Learned estimates of DFT results for materials that may not exist.

compound  symmetry  method  shear modulus G [GPa]
orthorhombic Zr₁₃Fe₁₂As₂₀Pd₆  Amm2, orthorhombic  ML-r²SCAN  60
trigonal Ti₅Ru₅Sb  P3m1, trigonal  ML-r²SCAN+rVV10  96